NbNiPO6 in #163 by ML-r²SCAN+U => elastic constant (C44) 67 GPa
lanthanum iridium gallium phosphide La2Ir4GaP3 in #115 by ML-r²SCAN => elastic constant (C44) 83 GPa
calcium tin oxide Ca6SnO8 in #225, O(i) by ML-HSE (remark: further charges may be stable) => transition level below conduction band (+1/0) 3.9 eV
Sr3CoW2O9 in C2 by ML-r²SCAN+U shifted to the HSE06 gap => onset of direct absorption at 1 per μm 1.5 eV
SnLa6Sb2Se3 in #12 by ML-r²SCAN+rVV10 => volume 32 Å³/atom
Pt12Ag4Zn32TaMg3 in #115 by ML-r²SCAN (remark: probably metallic, and in good metals electrons carry most of the heat) => minimum lattice thermal conductivity 0.74 W/(m K)
Cr4C2SeS in #4 by ML-r²SCAN => vibrational free energy (298 K) 30 meV/atom
palladium cobalt fluoride Pd2CoF6 in #12 by ML-r²SCAN+U => Young's modulus 39 GPa
Mn4Sn3 in Pnma by ML-r²SCAN => net magnetic moment 1.82 μB/atom
CuAl2CsGe2S8 in #173 by ML-r²SCAN => r2SCAN gap without the coupling 2.2 eV
Sc5TaCo6 in Immm by ML-r²SCAN => interband ε2 (0.5 eV) 25
Gd2GeO5 in Pnma by ML-r²SCAN => widest phonon gap 29 cm-1